Estimated by a model fitted to DFT

| compound | symmetry | case | functional | migration barrier [eV] |
|---|---|---|---|---|
| SiC | P63mc | Sr migration by the vacancy mechanism, 4H, on Si's site, paired with a vacancy of Si, charge +2 | ML-estimated HSE | 5.1 |